Surrogate-model predictions

Formula  Method  Remark  Interfacial work of separation [J/m²]
LaCu2(0001) (P6/mmm)/RbPrSe2(0001) (R-3m) stack  surrogate r2SCAN+rVV10  this method failed a lab check: work of separation  0.69
Fm-3m Ir(111) on P63/mmc Ta4AlC3(0001)  surrogate r2SCAN+rVV10  -  6.25
F-43m BeS(100) on P42/mnm MnF2(100)  surrogate r2SCAN+rVV10  -  1.25
DyH2(111) (Fm-3m)/Ni3P(100) (I-4) stack  surrogate r2SCAN+rVV10  -  2.54
Pnma Ru4Si3(001) on Cmcm YGe3(001)  surrogate r2SCAN+rVV10  -  2.79
Mo2GaC(0001) (P6_3/mmc)/Ca4P2O(101) (I4/mmm) stack  surrogate r2SCAN+rVV10  this method failed a lab check: work of separation  2.21
Ir(111) on a B-terminated Mo2B(001) substrate  surrogate r2SCAN+rVV10  this method has passed no lab check, and failed one on pairs that react  4.8
CuAu(101) on a MoO2(100) substrate  surrogate r2SCAN+rVV10  this method has passed no lab check, and failed one on pairs that react  1.28
HfIr3(111) (Pm-3m)/NbN(10-10) (P-6m2) stack  surrogate r2SCAN+rVV10  -  3.19
Pt(111) on a VC(110) substrate  surrogate r2SCAN+rVV10  this method has passed no lab check, and failed one on pairs that react  4.73
Nb(111) (Im-3m)/BaI2(001) (Pnma) stack  surrogate r2SCAN+rVV10  this method failed a lab check: work of separation  0.92
YH2(111) (Fm-3m)/Ba4Ta2O9(0001) (P6_3/m) stack  surrogate r2SCAN+rVV10  this method failed a lab check: work of separation  0.28
Pm-3m CoGa(110) on P6/mmm ThIr5(11-21)  surrogate r2SCAN+rVV10  -  3.8
WSi2(110) (I4/mmm)/MgAu(111) (Pm-3m) stack  surrogate r2SCAN+rVV10  -  2.55
Pnma NiGe(101) on Pmn21 Ag3AsS4(010)  surrogate r2SCAN+rVV10  this method failed a lab check: work of separation  1.55
AgMg(110) on a C49-type TiSi2(111) substrate  surrogate r2SCAN+rVV10  this method has passed no lab check, and failed one on pairs that react  1.77
CuAu(101) on a tungsten carbide-type TaN(10−10) substrate  surrogate r2SCAN+rVV10  this method has passed no lab check, and failed one on pairs that react  1.37
Co(0001) on a Nb-terminated Nb2AlC(0001) substrate  surrogate r2SCAN+rVV10  this method has passed no lab check, and failed one on pairs that react  5.21
Ag(100) (Fm-3m)/Sc2S3(001) (Fddd) stack  surrogate r2SCAN+rVV10  this method failed a lab check: work of separation  0.91
Sr(111) on a NbSi2(0001) substrate  surrogate r2SCAN+rVV10  this method has passed no lab check, and failed one on pairs that react  1.86
PbCl2(001) (Pnma)/MgTe(10-10) (P6_3mc) stack  surrogate r2SCAN+rVV10  -  0.71
BaPd(010) (Cmcm)/Lu(0001) (P6_3/mmc) stack  surrogate r2SCAN+rVV10  -  1.69
LiZn(111) (Fd-3m)/ZnP2(001) (P4_32_12) stack  surrogate r2SCAN+rVV10  this method failed a lab check: work of separation  1.2
AgScO2(11-20) (R-3m)/NaScO2(10-11) (R-3m) stack  surrogate r2SCAN+rVV10  -  1.89
CaCrO4(101) (I4_1/amd)/Mg2NF(001) (I4_1/amd) stack  surrogate r2SCAN+rVV10  -  1
PtSn(10-10) (P6_3/mmc)/Co2MnGe(110) (Fm-3m) stack  surrogate r2SCAN+rVV10  -  2.57
P63mc ZnO(11-20) on P42/nmc ZrO2(100)  surrogate r2SCAN+rVV10  -  1.31
Fdd2 PtF4(010) on Fm-3m Li2O(111)  surrogate r2SCAN+rVV10  -  1.21
Cu(001) on a LaAlO3(11−20) substrate  surrogate r2SCAN+rVV10  this method failed a lab check: a work of adhesion's change between two substrates  1.19
Bi(01-12) (R-3m)/DyNiSb(110) (F-43m) stack  surrogate r2SCAN+rVV10  this method failed a lab check: work of separation  1.2
YSi(001) (Cmcm)/ZrSi(111) (Cmcm) stack  surrogate r2SCAN+rVV10  -  1.94
TiW(100) (Fd-3m) [bcc (100)]/CdSe(100) (F-43m) stack  surrogate r2SCAN+rVV10  this method failed a lab check: work of separation  2.52